Properties predicted by machine learning for materials that may not exist

[ML-HSE06] ScInO3 (R-3), substitutional Fe on the Sc site (remark: further charges may be stable): charge-state transition level (−1/0) referenced to the VBM = 3.61 eV
[ML-r2SCAN with HSE06 band edges] LaBiCu2O2Se2 (P4mm), substitutional N on the O site (remark: further charges may be stable): charge-state transition level (−1/0) referenced to the VBM = 0.02 eV
[ML-HSE06] InGa3Se4 (Pnma), vacancy on the Se sublattice (remark: further charges may be stable): charge-state transition level (−1/0) referenced to the VBM = 1.36 eV
[ML-DD-RSH-CAM] NH4CsF2 (Pnma), substitutional S on the F site (remark: further charges may be stable): charge-state transition level (−1/0) referenced to the VBM = 6.82 eV
[ML-HSE06] ScSiSe3 (P-31m), vacancy on the Si sublattice (remark: further charges may be stable): charge-state transition level (−1/0) referenced to the VBM = 1.06 eV
[ML-r2SCAN with HSE06 band edges] Be2TeSe (I-42d), substitutional P on the Se site (remark: further charges may be stable): charge-state transition level (−1/0) referenced to the VBM = 0.49 eV
[ML-r2SCAN with HSE06 band edges] Ge(SeO3)2 (Pa-3), substitutional B on the Ge site (remark: further charges may be stable): charge-state transition level (−1/0) referenced to the VBM = 1.65 eV
[ML-HSE06] Cu2GaAlSe4 (I-42m), N on Se's site (remark: further charges may be stable): charge-state transition level (−1/0) referenced to the VBM = 0.28 eV
[ML-HSE06] Sn6Ti3As4S12 (R3), Sn vacancy (remark: further charges may be stable): charge-state transition level (−1/0) referenced to the VBM = 0.25 eV
[ML-DD-RSH-CAM] LaYO3 (P312), Zr on La's site (remark: further charges may be stable): charge-state transition level (−1/0) referenced to the VBM = 6.34 eV
[ML-r2SCAN with HSE06 band edges] Pr2(LiPO3)3·Li2O (P21/c), Li vacancy (remark: further charges may be stable; 4f levels left out): charge-state transition level (−1/0) referenced to the VBM = 1.09 eV
[ML-HSE06] Ge9Te4S16 (I-4), Te vacancy (remark: further charges may be stable): charge-state transition level (−1/0) referenced to the VBM = 1.55 eV
[ML-r2SCAN with HSE06 band edges] Zn3Se2S (Cc), substitutional N on the Se site (remark: further charges may be stable): charge-state transition level (−1/0) referenced to the VBM = 0.08 eV
[ML-r2SCAN with HSE06 band edges] InTaO4 (P2/c), W on Ta's site (remark: further charges may be stable): charge-state transition level (−1/0) referenced to the VBM = 4.60 eV
[ML-DD-RSH-CAM] Ca2RuP4 (P21/c), substitutional La on the Ca site (remark: further charges may be stable): charge-state transition level (−1/0) referenced to the VBM = 1.07 eV
[ML-DD-RSH-CAM] Ca4Se3S (R3m), vacancy on the Ca sublattice (remark: further charges may be stable): charge-state transition level (−1/0) referenced to the VBM = 2.15 eV
[ML-r2SCAN with HSE06 band edges] nickel molybdate (I41/a), Ni antisite on the Mo site (remark: further charges may be stable): charge-state transition level (−1/0) referenced to the VBM = 1.47 eV
[ML-HSE06] ScAlO3 (Pnma), Eu on Sc's site (remark: further charges may be stable): charge-state transition level (−1/0) referenced to the VBM = 4.25 eV
[ML-r2SCAN+rVV10 with HSE06 band edges] arsenic telluride (C2/m), substitutional Ag on the As site (remark: further charges may be stable): charge-state transition level (−1/0) referenced to the VBM = 0.12 eV
[ML-r2SCAN with HSE06 band edges] AcLuO3 (Pnma), interstitial Lu (remark: further charges may be stable): charge-state transition level (−1/0) referenced to the VBM = 5.38 eV
[ML-r2SCAN+rVV10 with HSE06 band edges] MgHPO4 (Cc), vacancy on the H sublattice (remark: further charges may be stable): charge-state transition level (−1/0) referenced to the VBM = 2.07 eV
[ML-HSE06] Si (Fd-3m), B on Si's site (remark: further charges may be stable): charge-state transition level (−1/0) referenced to the VBM = 0.05 eV
[ML-r2SCAN with HSE06 band edges] ScTePdPt2S6 (I-4), vacancy on the Sc sublattice (remark: further charges may be stable): charge-state transition level (−1/0) referenced to the VBM = 0.29 eV
[ML-HSE06] BaAl2GeS6 (P1), vacancy on the Ge sublattice (remark: further charges may be stable): charge-state transition level (−1/0) referenced to the VBM = 2.26 eV